Surrogate-model predictions

{"compound": "α-Al2O3", "system": "Sr_Al-Zr_Al complex", "method": "ML-predicted HSE06", "remark": "shallow levels aren't counted", "thermodynamic +2/+1 level above the valence band [eV]": 0.49}